ML-HSE06 predicts that the (116) surface of In3AsP2 in Imm2 (from the bulk band edges) has an IP of 5.39 eV.
ML-r²SCAN+rVV10 gives Rb4SeS3(010) surface in Cmmm (from the bulk band edges) an IP of 3.26 eV.
ML-HSE06 predicts that the (13-4) surface of SrCaGeS4 in C2/m (from the bulk band edges) has an IP of 6.14 eV.
ML-HSE06 gives C4H7O3N(010) surface in Pc (from the bulk band edges) an IP of 7.27 eV.
ML-r²SCAN predicts that Cd2P2O7(31-1) surface in C2/m (from the bulk band edges) has an IP of 7.67 eV.
ML-HSE06 gives AuAc3O6(21-34) surface in R-3 (from the bulk band edges) an IP of 5.01 eV.
ML-r²SCAN+rVV10 gives the (101) surface of Cd3BeSe4 in I-42m (from the bulk band edges) an IP of 6.12 eV.
ML-r²SCAN predicts that the (01-1) surface of Sr(PF6)F in P-1 (from the bulk band edges) has an IP of 9.42 eV.
ML-r²SCAN predicts that Cr2MgRb2O8(01-12) surface in R-3m (from the bulk band edges) has an IP of 7.23 eV.
ML-r²SCAN gives BNO4(021) surface in Cc (from the bulk band edges) an IP of 8.87 eV.
ML-HSE06 gives the (100) surface of CuGaSnTe4 in I-4 (from the bulk band edges) an IP of 5.22 eV.
ML-HSE06 predicts that AgH2F4(001) surface in Fddd (from the bulk band edges) has an IP of 9.65 eV.
ML-HSE06 predicts that Mg2LiNH2(001) surface in Pnma (from the bulk band edges) has an IP of 5.21 eV.
ML-r²SCAN+rVV10 gives Cu12Cr10Br10S8(121) surface in P-1 (from the bulk band edges) an IP of 4.70 eV.
ML-HSE06 gives Cr2NiCaO8(11-2) surface in C2/m (from the bulk band edges) an IP of 8.49 eV.
ML-r²SCAN gives the (1-10) surface of LiErO2 in P1 (from the bulk band edges) (remark: 4f levels left out) an IP of 5.37 eV.